Rough figures, taken from calculations and perturbed at random

A complex of a N_O substitution and substitutional zinc on the aluminum sublattice in α-Al2O3 was studied in approximate HSE06, where its binding energy associated with N_O(+2) + Zn_Al(0) → N_O–Zn_Al(+2) equals 2 eV. Within approximate HSE06, a complex of an extra H atom between lattice sites and substitutional Si on the Zn site at nearest-neighbour separation in wurtzite ZnO [P63mc] is found to have an energy lowering upon pairing, Si_Zn(+2) + H_i(+1) + 2 e⁻ → Si_Zn–H_i(+1) of -0.1 eV. The first-neighbour pair formed by a single In atom replacing Ga and a single Ga vacancy in β-Ga2O3 was studied in approximate HSE06 (remark: In_Ga–v_Ga(+1) can rearrange into a lower defect; In_Ga–v_Ga can rearrange into a lower defect; the host may rearrange around In_Ga–v_Ga(+1); v_Ga(+2) can rearrange into a lower defect; the host may rearrange around v_Ga(+2); v_Ga can rearrange into a lower defect), where its binding energy with the Fermi level at the host's own trapped hole's level equals -0.84 eV. Within approximate HSE06, the first-neighbour pair formed by a vacancy on the O sublattice and F occupying one O site in cubic Sc2O3 [Ia-3] is found to have a charge-conserving binding energy for F_O(0) + v_O(0) → F_O–v_O(0) of 0.55 eV. Within approximate HSE06, the 1NN complex of the Mg-on-Si substitution with Al at a site normally held by Si in α-quartz SiO2 (remark: the host may rearrange around Mg_Si(0)) is found to have a binding energy (positive if they attract) (Al_Si(-1) + Mg_Si(0) → Al_Si–Mg_Si(-1)) of 0.44 eV. Within approximate HSE06, the 1NN complex of the Be-on-B substitution with S substituting for N in cubic BN is found to have a neutral-state association energy of 6.19 eV. Within approximate HSE06, Li substituting for Zn directly beside the Zn monovacancy in zinc-blende ZnSe (remark: Li_Zn–v_Zn can rearrange into a lower defect) is found to have a neutral-state association energy of 0.59 eV. Within approximate HSE06, Pt at a Si site paired with Te replacing a Si atom in silicon is found to have an equilibrium binding energy at the conduction band's bottom of 1.13 eV. Within approximate HSE06, Cd on Ga's site next to S on N's site in wurtzite GaN is found to have a binding energy (positive if they attract) (Fermi level at the conduction band's bottom) of 0.26 eV. Tantalum replacing a hafnium atom paired with a vacancy on the hafnium site in Hf0.5Zr0.5O2 in hafnia's polar orthorhombic form, with Hf and Zr in alternate (001) planes was studied in approximate HSE06 (remark: the host may rearrange around Ta_Hf–v_Hf(0); v_Hf(0) can rearrange into a lower defect; the host may rearrange around v_Hf(0); v_Hf can rearrange into a lower defect), where its charge-neutral pair binding energy equals 3.1 eV. B occupying one Si site as a nearest neighbour of the B_Si substitutional defect in 4H-SiC was studied in approximate HSE06, where its binding energy with the Fermi level at the conduction band's bottom equals -0.42 eV. Within approximate HSE06, P on Si's site next to a vacancy of O in zircon-type HfSiO4 is found to have a binding energy of the complex formed via P_Si(+1) + v_O(+2) → P_Si–v_O(+3) of -0.91 eV. Within approximate HSE06, Mo on W's site next to O on Se's site in 2H-WSe2 is found to have a binding energy evaluated at the conduction band's bottom of 0.11 eV. In on the Hf site paired with a Sn atom occupying a Hf site in baddeleyite-type HfO2 was studied in approximate HSE06 (remark: the host may rearrange around In_Hf–Sn_Hf(+1); the host may rearrange around In_Hf(+1)), where its binding energy (positive if they attract) (In_Hf(+1) + Sn_Hf(0) → In_Hf–Sn_Hf(+1)) equals 0.01 eV. Within approximate HSE06, a complex of a selenium atom occupying a phosphorus site and a zinc atom occupying an indium site in cubic InP [F-43m] is found to have a binding energy for Se_P(+1) + Zn_In(-1) → Se_P–Zn_In(0) of 0.55 eV. Cl at a site normally held by O as a nearest neighbour of a vacant O site in cuprite Cu2O was studied in approximate HSE06, where its reaction energy gain for Cl_O(0) + v_O(0) → Cl_O–v_O(0) equals 0.61 eV. B on Ga's site next to Cu on Ga's site in zinc-blende GaAs [F-43m] was studied in approximate HSE06, where its energy released by the reaction B_Ga(0) + Cu_Ga(-1) → B_Ga–Cu_Ga(-1) equals -0.1 eV. Within approximate HSE06, Sn on the Ga sublattice adjacent to the Sn-on-Ga substitution in crystalline InGaZnO4, with Ga and Zn ordered in rows is found to have a binding energy (attraction positive) for Sn_Ga(+1) + Sn_Ga(+1) → Sn_Ga–Sn_Ga(+2) of -0.37 eV. Ti on the Al sublattice in the first coordination shell of substitutional Ga on the Al site in wurtzite AlN [P63mc] was studied in approximate HSE06, where its charge-conserving binding energy for Ga_Al(0) + Ti_Al(-1) → Ga_Al–Ti_Al(-1) equals 0.15 eV. A complex of the O monovacancy and Ga on the Ti sublattice at nearest-neighbour separation in rutile TiO2 [P42/mnm] was studied in approximate HSE06 (remark: sensitive to the host's soft mode), where its pair binding energy at total charge 0 equals 0.08 eV. The Ge_Zr-V_Zr complex in monoclinic ZrO2 was studied in approximate HSE06 (remark: the host may rearrange around Ge_Zr–v_Zr(0); the host may rearrange around v_Zr(0); v_Zr can rearrange into a lower defect), where its binding energy (positive if they attract) (Ge_Zr(0) + v_Zr(0) → Ge_Zr–v_Zr(0)) equals 1.23 eV. The Ca-on-Y substitution directly beside a single O vacancy in cubic Y2O3 [Ia-3] was studied in approximate HSE06, where its binding energy (positive if they attract) (Ca_Y(-1) + v_O(0) → Ca_Y–v_O(-1)) equals 0.31 eV. Within approximate HSE06, a complex of cadmium substituting for gallium and substitutional cadmium on the gallium sublattice in 3C-GaP is found to have an association energy for Cd_Ga(-1) + Cd_Ga(-1) + h⁺ → Cd_Ga–Cd_Ga(-1) of 0.28 eV. The first-neighbour pair formed by a vacant O site and one Ti atom in place of a host Mg atom in MgO [Fm-3m] was studied in approximate HSE06, where its complex binding energy, Ti_Mg(0) + v_O(0) → Ti_Mg–v_O(0) equals 0.75 eV.